Estimated by a model fitted to DFT

At the surrogate HSE06 level, a nearest-neighbor pair of calcium substituting for aluminum and silver replacing an aluminum atom in w-AlN (remark: shallow levels aren't counted) shows a position of the -1/-2 level above the VBM of 1.77 eV. According to ML-predicted HSE06, an As_Hf substitution paired with a V_O vacancy in o-HfO2 [Pca21] (remark: shallow levels aren't counted) has a thermodynamic -3/-4 level above the valence band of 5.57 eV. At the ML-HSE06 level, Si replacing an O atom paired with an extra, interstitial Cl atom in θ-Al2O3 (remark: shallow levels aren't counted) shows a +4/+3 level, VBM-referenced of 0.89 eV. According to ML-estimated HSE06, substitutional Ti on the Ga sublattice next to a Ti atom occupying a Ga site in β-Ga2O3 (remark: shallow levels aren't counted) has a transition level above valence band (+1/0) of 3.63 eV. At the ML-HSE06 level, a N_i interstitial beside iron replacing a zirconium atom in monoclinic ZrO2 [P21/c] (remark: shallow levels aren't counted) shows a transition level above valence band (+3/+2) of 0.88 eV. At the ML-estimated HSE06 level, a complex of Bi replacing a Ge atom and Te in place of one Ge atom in germanium (remark: shallow levels aren't counted) shows an energy of the +3/+1 transition above the valence band top of 0.24 eV. At the ML-HSE06 level, In at a site normally held by Mo in the first coordination shell of Sn occupying one Mo site in molybdenite (MoS2) [P63/mmc] (remark: shallow levels aren't counted) shows a (-2/-3) level measured from the valence band maximum of 0.92 eV. At the ML-estimated HSE06 level, a potassium interstitial beside a B_Si substitution in beta-Si3N4 (remark: shallow levels aren't counted) shows a position of the +1/0 level above the VBM of 0.4 eV. According to estimated HSE06, B substituting for C next to interstitial Li in 3C-SiC (remark: shallow levels aren't counted) has a +1/0 level relative to the VBM of 0.21 eV. According to ML-estimated HSE06, Fe substituting for Ti next to Sn on the Ti site in rutile TiO2 (remark: shallow levels aren't counted) has a transition level above valence band (+1/0) of 0.7 eV. According to ML-predicted HSE06, Zn on Si's site next to interstitial Be in diamond cubic Si (remark: shallow levels aren't counted) has a +1/0 thermodynamic level (from VBM) of 0.06 eV. According to ML-predicted HSE06, interstitial sodium beside a S_P substitution in zinc-blende InP (remark: shallow levels aren't counted) has a ε(+2/0) above the valence band maximum of 1.32 eV.